GdSi on N-terminated diamond(001) | ML-r²SCAN with HSE06 band edges (remark: this method failed a lab check; 4f levels left out) | electron barrier 3.31 eV
Sc/AlGaN2(0001) Schottky contact | ML-r²SCAN with HSE06 band edges (remark: this method failed a lab check) | electron barrier 1.55 eV
NbSn2/Si(100) Schottky contact, with Hf segregated at the interface | ML-r²SCAN with HSE06 band edges (remark: this method failed a lab check) | electron barrier 0.41 eV
EuSi2/Si(100) Schottky contact, with Sb segregated at the interface | ML-r²SCAN with HSE06 band edges (remark: this method failed a lab check) | electron barrier 0.42 eV
ZrRuSi/ZnO(0001) Schottky contact | ML-r²SCAN with HSE06 band edges (remark: this method failed a lab check) | electron barrier -0.83 eV
HfPt3 on 6H-SiC(000-1) | ML-r²SCAN with HSE06 band edges (remark: this method failed a lab check) | electron barrier 0.88 eV
ZrZn2 on AlN(10-10) | ML-r²SCAN with HSE06 band edges (remark: this method failed a lab check) | electron barrier 2.55 eV
ZrVSi/InAlP2(001) Schottky contact | ML-r²SCAN with HSE06 band edges (remark: this method failed a lab check) | electron barrier 0.97 eV
ScNiSi on N-terminated diamond(001) | ML-r²SCAN with HSE06 band edges (remark: this method failed a lab check) | electron barrier 3.49 eV
AgZn on SiGe(001) | ML-r²SCAN with HSE06 band edges (remark: this method failed a lab check) | electron barrier 0.79 eV
ZrGe/AlN(0001) Schottky contact | ML-r²SCAN with HSE06 band edges (remark: this method failed a lab check) | electron barrier 2.41 eV
Pt7Cu on InP(001) | ML-r²SCAN with HSE06 band edges (remark: this method failed a lab check) | electron barrier 0.40 eV
Ta3Au/ZnS(001) Schottky contact | ML-r²SCAN with HSE06 band edges (remark: this method failed a lab check) | electron barrier 1.17 eV
HfIr3/AlGaAs2(001) Schottky contact | ML-r²SCAN with HSE06 band edges (remark: this method failed a lab check) | electron barrier 0.83 eV
ScAg4/AlAs(110) Schottky contact | ML-r²SCAN with HSE06 band edges (remark: this method failed a lab check) | electron barrier 0.70 eV
Cr3Ga/GaP(100) Schottky contact | ML-r²SCAN with HSE06 band edges (remark: this method failed a lab check) | electron barrier 1.15 eV